Estimates from a network trained on simulations for real and hypothetical materials (not calculations).

[ML-r2SCAN meta-GGA] intermetallic Ag8Pd7RhAu in P3m1, trigonal: plasma frequency ωp = 4.91 eV
[ML-r2SCAN meta-GGA] manganese iron silicide Mn2FeSi in I4/mmm, tetragonal: plasma frequency ωp = 2.60 eV
[ML-r2SCAN+rVV10] manganese cadmium molybdenum sulfide Mn2Cd4Mo9S24 in P63/mcm, hexagonal: plasma frequency ωp = 0.65 eV
[ML-r2SCAN meta-GGA] CoIrSn4 in Amm2: plasma frequency ωp = 3.53 eV
[ML-r2SCAN meta-GGA] intermetallic TmNiAl in P-62m, hexagonal: plasma frequency ωp = 4.17 eV
[ML-r2SCAN meta-GGA] intermetallic TaNb14Cr in P4/mmm, tetragonal: plasma frequency ωp = 6.42 eV
[ML-r2SCAN meta-GGA] intermetallic YPt4Ni in F-43m, cubic: plasma frequency ωp = 3.85 eV
[ML-r2SCAN meta-GGA] intermetallic Ti5VCrBi in R3m, rhombohedral: plasma frequency ωp = 1.67 eV
[ML-r2SCAN meta-GGA] zinc chromium sulfide Zn2CrS3 in Imm2, orthorhombic: plasma frequency ωp = 1.70 eV
[ML-r2SCAN meta-GGA] intermetallic Ba2Zn17 in R-3m, rhombohedral: plasma frequency ωp = 3.97 eV
[ML-r2SCAN+rVV10] ScSeS in P-6m2, hexagonal: plasma frequency ωp = 3.85 eV
[ML-r2SCAN+rVV10] lanthanum telluride LaTe2 in P4/nmm, tetragonal: plasma frequency ωp = 4.64 eV
[ML-r2SCAN meta-GGA] intermetallic Sr3La3Ga2Cu6 in P63, hexagonal: plasma frequency ωp = 2.02 eV
[ML-r2SCAN meta-GGA] intermetallic Ba3Al2Ga4 in P-6, hexagonal: plasma frequency ωp = 2.47 eV
[ML-r2SCAN meta-GGA] intermetallic La5Au2Sn in I4/mcm, tetragonal: plasma frequency ωp = 2.05 eV
[ML-r2SCAN meta-GGA] ordered ZrAs0.25P0.75 in P-6m2, hexagonal: plasma frequency ωp = 2.97 eV